Within ML-r2SCAN+rVV10, rhombohedral TlErS$_2$(0001)/matlockite-type PbBrF(001), fit 2 is found to have an interfacial dipole of -0.06 eV.
Within ML-r2SCAN meta-GGA, C$_{20}$H$_{24}$N$_4$O$_8$ (space group P$\bar{1}$) (at 300 K) is found to have a thermal diffusivity of the lattice of 1.33 mm²/s.
Mg2 Sc1 Sn3 (space group Cmmm) was studied in ML-r2SCAN meta-GGA, where its absorptive part ε$_2$ of the complex permittivity for 633 nm light equals 20.3.
Within ML-r2SCAN meta-GGA, a (0001)-oriented Hf2 O9 Sn1 Sr3 surface (space group P$\bar{3}$m1) (from the bulk band edges) is found to have an electron affinity (EA) of -0.15 eV.
cubic NaBr(110)/rhombohedral K$_2$O(10$\bar{1}$4), fit 3 was studied in ML-r2SCAN+rVV10, where its interfacial dipole equals 1.03 eV.
O24 P6 Pu1 Zr3 (space group R3) was studied in ML-r2SCAN+U, where its vibrational free energy F$_{vib}$ at T = 50 K equals 90.0 meV atom⁻¹.
As4 La1 Ni5 Si2 (space group Pca2$_1$) was studied in ML-r2SCAN meta-GGA, where its sound velocity v$_T$ (shear mode) equals 2.90 km s⁻¹.
Na2GeP2 (space group I-42d) was studied in ML-r2SCAN meta-GGA, where its bulk modulus −V(∂P/∂V) equals 34 GPa.